Machine-learning estimates, not calculations

We ran ML-estimated HSE06 on Cu on Hf's site next to interstitial Li in monoclinic HfO2 (remark: shallow levels aren't counted) and found that its energy of the +2/+1 transition above the valence band top is 0.15 eV.